Crystal	Space group	Functional	Plasmonic quality −ε1/ε2 at 633 nm
Fe₄Sn₅Au	P4/mmm	ML-DFT-r2SCAN	0.2